Formula & Space group & System & Functional & Result \\
\hline
Mg$_{2}$OH$_{5}$ & I4mm, #107 & - & ML-r²SCAN & r²SCAN bandgap excluding SOC 4.48 eV \\
BaTi$_{3}$PPbN$_{3}$ & P3m1, #156 & - & ML-r²SCAN & solar absorptivity of the opaque material 48.4 % \\
Sr$_{3}$CaGe$_{4}$O$_{12}$ (10$\bar{1}$1) & P31c, #159 & from the bulk band edges & ML-HSE & CBM depth below vacuum 2.97 eV \\
Y$_{2}$NSeF & C2, #5 & T = 300 K & ML-r²SCAN & phononic thermal diffusivity 2.16 mm²/s \\
C$_{18}$H$_{16}$Ag$_{4}$O$_{2}$Sn & P1, #1 & - & ML-r²SCAN+rVV10 & density-of-states mass m$_{d}$* for holes 5.0 mₑ \\
Ca$_{3}$Cu$_{2}$Ag$_{4}$ & C2/m, #12 & - & ML-r²SCAN & resistivity–mean free path product (ρλ) 15.4 ×10⁻¹⁶ Ω m² \\
Na2Mn5S6 & P21/c & - & ML-r²SCAN & energy difference between the first and second conduction bands 0.02 eV \\
HfFe$_{2}$Co$_{9}$Ni$_{3}$Ru & P3m1, #156 & - & ML-r²SCAN & spin polarisation of the current 58 % \\